{"compound": "a-Hf43N57 (2.558 g/cc)", "method": "ML-r2SCAN+rVV10", "remark": "a learned potential made the glass", "Young's modulus E [GPa]": 218}
{"compound": "B12Co74Ta14 metallic glass", "method": "ML-DFT-r2SCAN", "remark": "a learned potential made the glass; the modulus is about 15% above a fully relaxed glass's", "Young's modulus E [GPa]": 175}
{"compound": "a-As25Ge51Te24", "method": "ML-r2SCAN+rVV10", "remark": "a learned potential made the glass", "Young's modulus E [GPa]": 41.5}
{"compound": "a-Si0.51Al0.22La0.2B0.07O1.755", "method": "ML-r2SCAN+rVV10", "remark": "a learned potential made the glass", "Young's modulus E [GPa]": 72}
{"compound": "a-La39S9Sb46Si6", "method": "ML-r2SCAN+rVV10", "remark": "a learned potential made the glass", "Young's modulus E [GPa]": 46.6}
{"compound": "a-B0.46Si0.34H0.13N0.07 (2.453 g/cc)", "method": "ML-r2SCAN+rVV10", "remark": "a learned potential made the glass", "Young's modulus E [GPa]": 178}
{"compound": "a-C10O5Si85 (2.517 g/cc)", "method": "ML-r2SCAN+rVV10", "remark": "a learned potential made the glass", "Young's modulus E [GPa]": 136}
{"compound": "a-Se81Sn19", "method": "ML-r2SCAN+rVV10", "remark": "a learned potential made the glass", "Young's modulus E [GPa]": 15.5}
{"compound": "a-H14Sc15Zn71 (1.954 g/cc)", "method": "ML-r2SCAN+rVV10", "remark": "a learned potential made the glass", "Young's modulus E [GPa]": 78}
{"compound": "a-Zr0.8Si0.2O2", "method": "ML-r2SCAN+rVV10", "remark": "a learned potential made the glass", "Young's modulus E [GPa]": 123}
{"compound": "a-Ge47S7Sn31Te15", "method": "ML-r2SCAN+rVV10", "remark": "a learned potential made the glass", "Young's modulus E [GPa]": 48.0}
{"compound": "amorphous Zr35La31Al26Nb8 oxide", "method": "ML-r2SCAN+rVV10", "remark": "a learned potential made the glass", "Young's modulus E [GPa]": 108}
{"compound": "a-Li34S35Sb31", "method": "ML-r2SCAN+rVV10", "remark": "a learned potential made the glass", "Young's modulus E [GPa]": 32.3}
{"compound": "a-Zn0.6In0.26Sn0.08Ga0.06O1.24", "method": "ML-r2SCAN+rVV10", "remark": "a learned potential made the glass", "Young's modulus E [GPa]": 102}
{"compound": "amorphous W71Ti23Cu6", "method": "ML-DFT-r2SCAN", "remark": "a learned potential made the glass; the modulus is about 15% above a fully relaxed glass's", "Young's modulus E [GPa]": 175}
{"compound": "a-Si0.66Ca0.21Y0.13OxNy (N/(N+O) = 0.5)", "method": "ML-r2SCAN+rVV10", "remark": "a learned potential made the glass", "Young's modulus E [GPa]": 125}